Rough figures, taken from calculations and perturbed at random

approximate DFT-HSE06 predicts that a hafnium monovacancy neighboring a titanium-for-hafnium substitution in monoclinic HfO<sub>2</sub> (remark: the host may rearrange around Ti_Hf–v_Hf(-1); Ti_Hf–v_Hf can rearrange into a lower defect; the host may rearrange around v_Hf(-1)) has an E<sub>b</sub> for (Ti<sub>Hf</sub>-V<sub>Hf</sub>)<sup>-1</sup> formed from Ti<sub>Hf</sub><sup>0</sup> + V<sub>Hf</sub><sup>-1</sup> (positive = bound) of 0.37 eV. approximate DFT-HSE06 predicts that a cadmium-for-gallium substitution neighboring a beryllium-for-gallium substitution in wurtzite GaN (remark: the host may rearrange around Be_Ga–Cd_Ga(+1)) has an E<sub>b</sub> for (Be<sub>Ga</sub>-Cd<sub>Ga</sub>)<sup>+1</sup> formed from Be<sub>Ga</sub><sup>0</sup> + Cd<sub>Ga</sub><sup>+1</sup> (positive = bound) of 1.04 eV. approximate DFT-HSE06 predicts that an oxygen monovacancy neighboring a gallium-for-zirconium substitution in monoclinic ZrO<sub>2</sub> has an E<sub>b</sub> for neutral pair from neutral constituents (positive = bound) of 3.72 eV. approximate DFT-HSE06 gives an aluminum monovacancy neighboring a calcium-for-aluminum substitution in α-Al<sub>2</sub>O<sub>3</sub> in R-3c, #167 (remark: Ca_Al–v_Al(-4) may not be converged; Ca_Al–v_Al can rearrange into a lower defect; v_Al can rearrange into a lower defect) an E<sub>b</sub> for (Ca<sub>Al</sub>-V<sub>Al</sub>)<sup>-4</sup> formed from Ca<sub>Al</sub><sup>-1</sup> + V<sub>Al</sub><sup>-3</sup> (positive = bound) of -1.31 eV. approximate DFT-HSE06 predicts that an interstitial fluorine atom neighboring an aluminum-for-silicon substitution in α-quartz SiO<sub>2</sub> (remark: Al_Si–F_i can rearrange into a lower defect) has a (-1/-2) double acceptor level above the valence band of 3.7 eV. approximate DFT-r2SCAN gives In migration by the interstitial mechanism in Si in Fd-3m (diamond-cubic, charge +1) a 3D migration barrier of 0.71 eV. approximate DFT-HSE06 predicts that a phosphorus-for-silicon substitution neighboring an aluminum-for-silicon substitution in 4H-SiC has an E<sub>b</sub> for (Al<sub>Si</sub>-P<sub>Si</sub>)<sup>0</sup> formed from Al<sub>Si</sub><sup>-1</sup> + P<sub>Si</sub><sup>+1</sup> (positive = bound) of 0.36 eV. approximate DFT-HSE06 gives a tungsten-for-hafnium substitution neighboring a gallium-for-hafnium substitution in monoclinic ordered Hf<sub>0.5</sub>Zr<sub>0.5</sub>O<sub>2</sub> in Pc, #7 (an ordered alloy) (remark: a level of Ga_Hf–W_Hf may be missing) an E<sub>b</sub> for (Ga<sub>Hf</sub>-W<sub>Hf</sub>)<sup>+2</sup> formed from Ga<sub>Hf</sub><sup>0</sup> + W<sub>Hf</sub><sup>+2</sup> (positive = bound) of 0.35 eV. approximate DFT-HSE06 gives Ca on Ga's site next to Cl on O's site in β-Ga2O3 in C2/m an E<sub>b</sub> for (Ca<sub>Ga</sub>-Cl<sub>O</sub>)<sup>0</sup> formed from Ca<sub>Ga</sub><sup>-1</sup> + Cl<sub>O</sub><sup>+1</sup> (positive = bound) of 0.52 eV. approximate DFT-HSE06 predicts that F on O's site next to Y on Ge's site in α-quartz GeO2 in P3121 (remark: Y_Ge can rearrange into a lower defect) has an E<sub>b</sub> for neutral pair from neutral constituents (positive = bound) of 4.58 eV.